| Crystal | Space group | System | Functional | Energy to exchange two nearby atoms [eV] |
|---|---|---|---|---|
| tetragonal BaSr2RhBO2N | P4/nmm | Ba–N antisite pair, charge: 0 | ML-r2SCAN | 7.51 |
| Cs5Rb3Co7Ru7F50 | R3 | Co and Ru on each other's sites, charge: 0 | ML-r2SCAN | 1.24 |
| Pd2B | Pbcn | Pd and B on each other's sites, charge: 0 | ML-r2SCAN | 3.07 |
| ZnGa4 | R-3m | Zn and Ga on each other's sites, charge: 0 | ML-r2SCAN | 0.03 |
| orthorhombic Sc5HfCu6 | Immm | Sc–Hf antisite pair, charge: 0 | ML-r2SCAN | -0.06 |
| monoclinic Cs2HfGe2SbSe8 | C2/c | Sb–Hf antisite pair, charge: 0 | ML-r²SCAN+rVV10 | 0.46 |
| Ca6Ir2Cu | Immm | Cu and Ir on each other's sites, charge: 0 | ML-r2SCAN | 0.25 |
| tetragonal TiPd14Cu | P4/mmm | Cu–Pd antisite pair, charge: 0 | ML-r2SCAN | -0.09 |
| IrIn | Pm-3m | In and Ir on each other's sites, charge: 0 | ML-r2SCAN | 2.39 |
| tetragonal V2FeB2 | P4/mbm | Fe–V antisite pair, charge: 0 | ML-r2SCAN | 1.59 |
| hexagonal ZrNb3Ga2AsRh | P-62m | As–Rh antisite pair, charge: 0 | ML-r2SCAN | 1.16 |
| tetragonal InFeCoSi2 | I-4m2 | Fe–Co antisite pair, charge: 0 | ML-r2SCAN | 0.02 |
| tetragonal Sr4MgO5 | I4 | Sr–Mg antisite pair, charge: 0 | ML-r2SCAN | 0.11 |
| Sr2LaO3 | C2/m | Sr and La on each other's sites, charge: 0 | ML-r2SCAN | -0.02 |
| Y3TiNi8 | Pm | Y and Ni on each other's sites, charge: 0 | ML-r2SCAN | 2.22 |
| orthorhombic Cu3Au2Al | Cmmm | Au–Cu antisite pair, charge: 0 | ML-r2SCAN | 0.10 |